# A fitted model's guesses for real and hypothetical materials

crystal; theory; remark; tensile modulus [GPa]
amorphous 49.2B2O3-28.1SiO2-15.6BaO-7Y2O3 (mol%); ML-r2SCAN+rVV10; a learned potential made the glass; 48.0
amorphous Sn45Sb31Ti24 oxide; ML-r2SCAN+rVV10; a learned potential made the glass; 113